Machine-learning estimates, not calculations

estimated r2SCAN+rVV10 run on cubic BaSnO₃(100)/1:2 ordered perovskite Ba₃MgNb₂O₉(011̄1) finished: work of separation = 2.88 J/m^2
estimated r2SCAN+rVV10 run on cubic FeRh(110)/tetragonal Ba₂SnO₄(001) (remark: this method failed a lab check: work of separation) finished: work of separation = 1.23 J/m^2
estimated r2SCAN+rVV10 run on orthorhombic Pd₃S(111)/tetragonal SrS₂(100) (remark: this method failed a lab check: work of separation) finished: work of separation = 1.56 J/m^2
estimated r2SCAN+rVV10 run on orthorhombic ZrSi(010)/bcc Nb(110) finished: work of separation = 4.42 J/m^2
estimated r2SCAN+rVV10 run on Pnma NiGe(001) on Im-3m Cr(100) finished: work of separation = 3.29 J/m^2
estimated r2SCAN+rVV10 run on tetragonal Ti₄O₅(001)/L-Mg₂NF(001) (remark: this method failed a lab check: work of separation) finished: work of separation = 2.23 J/m^2
estimated r2SCAN+rVV10 run on tetragonal BAsO₄(100)/tetragonal PbF₄(001) finished: work of separation = 0.17 J/m^2
estimated r2SCAN+rVV10 run on Fm-3m NbN(100) on I41/amd WB(112) finished: work of separation = 3.34 J/m^2